Estimates, from a fitted model

For each compound: ML-estimated Debye temperature θ_D [K]; ML-estimated bulk modulus [GPa]; ML-estimated highest optical mode frequency [cm⁻¹]; ML-estimated formation enthalpy [eV per atom]; ML-estimated thermal conductivity [W m⁻¹ K⁻¹]
Rh₀.₉₇Ru₀.₀₃ = 485 270 237 0.02 120
NaCaAs = 328 41 224 -1.02 2.60
Nb₀.₉₃Dy₀.₀₇ = 255 160 231 -0.01 23.4
ScSbPd2 = 236 120 202 -0.94 11.9
Rh₂SnAg = 286 170 215 -0.31 97
Re₂.₁Ni₄.₉Zr₃ = 307 190 300 -0.40 9.4
SnZnSrS₄ = 257 38 389 -1.21 1.19
Al₃Sc₀.₈₉Y₀.₁₁ = 576 90 334 -0.47 75
Pt₂SnTb = 234 140 189 -1.02 20.6
CsGd9(Cd2Se9)2 = 186 53 218 -1.73 1.32
Fe₃Mn₃Er₂Si₈O₂₅ = 511 120 1064 -2.86 2.43
Co₂Sr = 237 74 235 0.11 13.2
Fe₃Zn₂₂ = 320 100 253 -0.05 24.6
Pd₃Ge₂Al = 252 140 306 -0.59 15.0
FeBaBiO₄ = 285 67 721 -2.00 1.93
Ir₂SrSi₂ = 329 110 409 -0.88 31.5
Mg0.99Ag0.01 = 390 35 267 -0.02 131
Fe₂BaSi₂ = 355 71 403 -0.36 3.68
IrPd2Pb = 184 170 171 -0.14 21.8
Fe₃Mg = 395 100 329 0.04 25.3
SnCd₂SiAs₄ = 246 67 393 -0.17 3.14
Mo₀.₁₈₄₆V₀.₇₃₈₄Zr₀.₀₃₈B₂ = 1000 260 930 -0.65 58
RhAl₃La = 336 90 352 -0.78 13.9
Sn₂Cu₂Ba = 240 56 172 -0.39 30.3
Ni₂NdP₂ = 412 120 378 -1.04 20.8
Fe₃Tm₃Sb₇ = 241 80 228 -0.55 5.7
In₅PtLa = 222 73 171 -0.57 37.5
Co₃Ba₂As₂O₂ = 276 76 440 -1.31 3.55
OsPd3As2 = 225 170 255 -0.30 8.4
Ni₆In₄Gd = 279 120 261 -0.32 19.9
CaGa4Pd9 = 275 150 259 -0.65 26.0
Li6TlP4 = 378 38 439 -0.61 2.37